Machine-learning estimates for real and hypothetical materials (not simulated directly).

We ran ML-hybrid DFT (HSE06) on the (01-12) surface of CsSc2O2N (space group P-3m1) (from the bulk band edges) and found that its VBM depth below vacuum is 3.32 eV.